Estimated by a model fitted to DFT

Within ML-r2SCAN+rVV10, the Li(110)–Ti2N(110) interface (remark: this method has passed no lab check, and failed one on pairs that react) is found to have an interfacial work of separation of 1.95 J/m2. RuO2(101) deposited on LaZn(110) was studied in ML-r2SCAN+rVV10, where its interfacial work of separation equals 3.23 J/m2. Within ML-r2SCAN+rVV10, RbGeI3(110) deposited on ZnCr2O4(110) is found to have an interfacial work of separation of 0.67 J/m2. Within ML-r2SCAN+rVV10, Sr2Nb2O7(010) deposited on Rb2PtCl6(110) is found to have an interfacial work of separation of 0.24 J/m2. LaPt2(110) deposited on TaIr3(110) was studied in ML-r2SCAN+rVV10, where its interfacial work of separation equals 4.57 J/m2. Within ML-r2SCAN+rVV10, cubic ZrO2(110) deposited on MgPdF6(01-12) is found to have an interfacial work of separation of 1.02 J/m2. Within ML-r2SCAN+rVV10, F-43m YNiSb(110) on I4/m Ga2Te5(101) is found to have an interfacial work of separation of 1.41 J/m2. Within ML-r2SCAN+rVV10, the Os(0001)–CeO2(110) interface (remark: this method failed a lab check: a work of adhesion's change between two substrates) is found to have an interfacial work of separation of 1.72 J/m2. Ta2Si(112) deposited on Pd4S(100) was studied in ML-r2SCAN+rVV10, where its interfacial work of separation equals 4.69 J/m2. Within ML-r2SCAN+rVV10, Pt(111) deposited on Zr2Si(101) is found to have an interfacial work of separation of 5.25 J/m2. Pnma Cr3C(011) on C2/m Ni3Sn4(100) was studied in ML-r2SCAN+rVV10, where its interfacial work of separation equals 4.05 J/m2. Within ML-r2SCAN+rVV10, KLuS2(10-14) deposited on Cu2HgSiTe4(110) is found to have an interfacial work of separation of 0.51 J/m2. Zr(10-10) deposited on Si(111) was studied in ML-r2SCAN+rVV10 (remark: this method failed a lab check: work of separation), where its interfacial work of separation equals 3.63 J/m2. Within ML-r2SCAN+rVV10, LaRh(001) deposited on IrO2(100) is found to have an interfacial work of separation of 3.5 J/m2. Within ML-r2SCAN+rVV10, Pm-3m Ti3AlN(100) on R-3m B13C2(01-15) is found to have an interfacial work of separation of 3.81 J/m2. Within ML-r2SCAN+rVV10, Ti5Al2C3(0001) deposited on SrSn(001) is found to have an interfacial work of separation of 1.94 J/m2.